Estimated by a model fitted to DFT

## InGaZnO4 (space group P2/m), O–Cd complex (O_i–Cd_In), ordered alloy phase
ML-estimated HSE06 results
E_b for neutral pair from neutral constituents (positive if bound): 0.9 eV

## theta-Al2O3, Zn–Ti complex (Zn_Al–Ti_Al)
surrogate HSE06 results
E_b for neutral pair from neutral constituents (positive if bound): 3.4 eV

## wurtzite GaN, Hf–As complex (Hf_Ga–As_N)
ML-estimated HSE06 results
E_b for As_N^1+ + Hf_Ga^1+ → (As_N-Hf_Ga)^2+ (positive if bound): -0.53 eV

## InP (space group F-43m), O_i diffusion, zinc-blende, charge state -2
surrogate HSE06 results
migration barrier: 1.87 eV

## ZnTe (space group F-43m), complex of the vanadium interstitial and a Se atom occupying a Te lattice site
surrogate HSE06 results
E_b for E_F at midgap (positive if bound): 0.27 eV

## α-CaF2, vacancy–Ge complex (V_F–Ge_Ca)
surrogate HSE06 results
E_b for Ge_Ca^2- + V_F^1- → (Ge_Ca-V_F)^3- (positive if bound): 1.5 eV

## sinoite (Si2N2O), Cl–Ca complex (Cl_N–Ca_Si)
ML-estimated HSE06 results
E_b for Ca_Si^2- + Cl_N^0 → (Ca_Si-Cl_N)^2- (positive if bound): 1.09 eV

## rhombohedral LaAlO3, P–Ca complex (P_O–Ca_La)
surrogate HSE06 results
remark: shallow levels aren't counted
(2-/1-) defect level above the top of the valence band: 2.62 eV

## cubic BAs (space group F-43m), Zr–Si complex (Zr_B–Si_As)
ML-estimated HSE06 results
E_b for Si_As^1- + Zr_B^1+ → (Si_As-Zr_B)^0 (positive if bound): 0.58 eV

## 3C-SiC, vacancy–Cl complex (V_C–Cl_C)
estimated HSE06 results
E_b for neutral pair from neutral constituents (positive if bound): 1.94 eV

## ZrSiO4 (space group I4_1/amd), interstitial vanadium diffusion, zircon-type, charge state +2
estimated r2SCAN results
migration barrier: 0.88 eV

## wurtzite BeO (space group P63mc), C on O's site next to Ge on Be's site
surrogate HSE06 results
E_b for C_O^2- + Ge_Be^2+ → (C_O-Ge_Be)^0 (positive if bound): 5.29 eV

## cassiterite (SnO2), vacancy–Sr complex (V_O–Sr_Sn)
surrogate HSE06 results
E_b for Sr_Sn^2- + V_O^2+ → (Sr_Sn-V_O)^0 (positive if bound): 2.47 eV

## wurtzite AlN (space group P6_3mc), Mn–Mg complex (Mn_Al–Mg_Al)
surrogate HSE06 results
remark: shallow levels aren't counted
(0/1+) defect level above the top of the valence band: 1.14 eV

## GeO2 (space group P42/mnm), B migration by the interstitial mechanism, rutile, charge +3
ML-estimated HSE06 results
migration barrier: 1 eV

## alpha-quartz SiO2, Y–N complex (Y_Si–N_O)
ML-predicted HSE06 results
E_b for N_O^0 + Y_Si^1- → (N_O-Y_Si)^1- (positive if bound): 0.08 eV

## ZrO2 (space group P4_2/nmc), In_i diffusion, tetragonal, charge state +1
estimated r2SCAN results
migration barrier: 1.63 eV

## antiferrodistortive SrTiO3, Be–Ba complex (Be_Ti–Ba_Ti)
ML-predicted HSE06 results
E_b for Ba_Ti^0 + Be_Ti^2- → (Ba_Ti-Be_Ti)^2- (positive if bound): 1.11 eV

## ferroelectric orthorhombic HfO2, N–Y complex (N_i–Y_Hf)
surrogate HSE06 results
E_b for neutral pair from neutral constituents (positive if bound): 2.33 eV

## bixbyite In2O3 (space group Ia-3), Si on In's site next to interstitial Mn
ML-predicted HSE06 results
remark: shallow levels aren't counted
(1+/2+) defect level above the top of the valence band: 2.42 eV

## Ga2O3 (space group C2/m), vacancy-assisted diffusion of substitutional Ba on Ga sites, β-phase, charge state -4
ML-estimated r2SCAN results
migration barrier: 2.39 eV

## 2H-WSe2 (space group P63/mmc), La on W's site next to Ta on W's site
ML-HSE06 results
remark: shallow levels aren't counted
(1-/0) defect level above the top of the valence band: 0.55 eV

## TaC (space group Fm-3m), vacancy-assisted diffusion of substitutional vanadium on C sites, rock-salt
estimated r2SCAN results
migration barrier: 4.06 eV

## diamond-cubic Ge, Li–S complex (Li_i–S_Ge)
surrogate HSE06 results
E_b for E_F at the VBM (positive if bound): -0.13 eV